{"formula": "Sn(100) on KCl(110) (rock salt structure)", "xc": "ML-r²SCAN+rVV10 with HSE06 band edges", "electron barrier [eV]": 2.94}
{"formula": "amorphous Se-Ge-Sb (22 at.% Ge and 21 at.% Sb, balance Se)", "xc": "ML-r²SCAN+rVV10", "remark": "a learned potential made the glass", "Young's modulus [GPa]": 20.7}
{"formula": "K2La2Bi8P2Se15", "sg": "P-1", "xc": "ML-r²SCAN", "mean lattice thermal conductivity with one isotope of each element at 300 K by the Boltzmann equation in r2SCAN [W/(m K)]": 0.42}
{"formula": "Tl3CeSc2S6", "sg": "C2/m", "case": "migration of the cerium interstitial, ion charge: 3, path: the easiest", "xc": "ML-HSE06 on a learned potential's paths", "migration barrier [eV]": 1.67}
{"formula": "Au6Zn8Ga", "sg": "R-3", "xc": "ML-r²SCAN", "plasma frequency [eV]": 6.03}
{"formula": "Pnma Ni3B(010)/Pnma BaCl2(001) stack", "xc": "ML-r²SCAN+rVV10", "remark": "this method failed a lab check", "work of separation [J/m²]": 1.06}
{"formula": "NbAu2/ZnO(000-1)", "xc": "ML-r²SCAN with HSE06 band edges", "remark": "this method failed a lab check", "electron barrier [eV]": 0.61}
{"formula": "ZnCr2CuP2O10", "sg": "C2/c", "xc": "ML-r²SCAN+U+rVV10", "estimated band gap [eV]": 1.51}
{"formula": "BaCu9Si4", "sg": "I4/mcm", "xc": "ML-r²SCAN", "plasma frequency [eV]": 3.19}
{"formula": "Ni3PoO6", "sg": "R3", "xc": "ML-HSE", "electronic permittivity": 5.87}
{"formula": "Al2In3Ga5P10", "sg": "I-42d", "case": "phosphorus self-interstitial", "xc": "ML-HSE", "remark": "further charges may be stable", "transition level above valence band (+1/0) [eV]": 1.01}
{"formula": "BaPt3Ge2", "sg": "P6/mmm", "xc": "ML-r²SCAN", "formation energy [eV per atom]": -0.64}